Estimated by a model fitted to DFT

Task: estimate the ML-r2SCAN+rVV10 result for the Mo₂GaC (10-12)/HfTe₂ (0001) interface.
Answer: work of separation 1.18 J/m²

Q: What does ML-r2SCAN+rVV10 give for the Cu₃TaTe₄ (100)/tetragonal BaTiO₃ (100) interface?
A: The work of separation is 0.8 J/m².

Q: What does ML-r2SCAN+rVV10 give for the NbO (110)/TbZn (100) interface?
A: The work of separation is 3.03 J/m².

Task: estimate the ML-r2SCAN+rVV10 result for the TiAl (101)/LaRh (001) interface.
Answer: work of separation 2.61 J/m²

Q: What does ML-r2SCAN+rVV10 give for the PrPt₂ (100)/DyCl₃ (001) interface (remark: this method failed a lab check: work of separation)?
A: The work of separation is 1.29 J/m².

Task: estimate the ML-r2SCAN+rVV10 result for Pnma PbCl2(100) on P4mm BaTiO3(100).
Answer: work of separation 0.44 J/m²

Task: estimate the ML-r2SCAN+rVV10 result for the Mg (10-10)/BiGaO₃ (100) interface (remark: this method failed a lab check: work of separation).
Answer: work of separation 2.68 J/m²

Q: What does ML-r2SCAN+rVV10 give for the TaB (010)/Cu (110) interface?
A: The work of separation is 4.19 J/m².

Task: estimate the ML-r2SCAN+rVV10 result for P63/m Nb3Te4(10-10) on F-43m BeSe(110) (remark: this method failed a lab check: work of separation).
Answer: work of separation 1.01 J/m²

Q: What does ML-r2SCAN+rVV10 give for the Mo₂C (010)/WTe₂ (001) interface?
A: The work of separation is 1.42 J/m².

Q: What does ML-r2SCAN+rVV10 give for the Ta₂C (10-10)/Y₃Ge₄ (001) interface?
A: The work of separation is 3.44 J/m².

Task: estimate the ML-r2SCAN+rVV10 result for the AgBr (110)/ZrOS (110) interface.
Answer: work of separation 0.94 J/m²

Task: estimate the ML-r2SCAN+rVV10 result for the KrF₂ (101)/GaP (100) interface.
Answer: work of separation 3.22 J/m²

Task: estimate the ML-r2SCAN+rVV10 result for P2/c LuTaO4(010) on I41/a CaWO4(112).
Answer: work of separation 1.11 J/m²

Task: estimate the ML-r2SCAN+rVV10 result for the NdSb (100)/BaO (100) interface (remark: this method failed a lab check: work of separation).
Answer: work of separation 0.57 J/m²

Q: What does ML-r2SCAN+rVV10 give for R-3m Sb(0001) on I4/mcm CuAl2(101)?
A: The work of separation is 0.87 J/m².